## LiZn2PSe [R3m]
ML-r2SCAN results
optical dielectric constant calculated with r2SCAN: 7.42

## PbPr2S4 [Pnma]
ML-HSE06 results
remark: without LO-TO splitting
ω_max(Γ): 316 cm⁻¹

## Fe3Ge [Pnma], (001) surface
ML-RPBE results
N adsorption energy (RPBE): -0.29 eV

## LaTi7Mo24 (111) surface [Fm-3m]
ML-r2SCAN results
specific surface energy: 2.64 J m-2

## Ni8Pt6Zn (001) surface [P-1]
ML-r2SCAN results
workfunction: 4.91 eV

## Sr2MgBi2 [Cmc21]
ML-r2SCAN+rVV10 results
remark: without LO-TO splitting
ω_max(Γ): 231 cm⁻¹

## Zr3Pb4N2O17 [P-1]
ML-r2SCAN+rVV10 results
remark: without LO-TO splitting
ω_max(Γ): 1297 cm⁻¹

## amorphous AsSbTe (atomic ratio As:Sb:Te = 36:8:56)
ML-r2SCAN+D3 results
remark: a learned potential made the glass
estimated electronic band gap ignoring tail states: 0.98 eV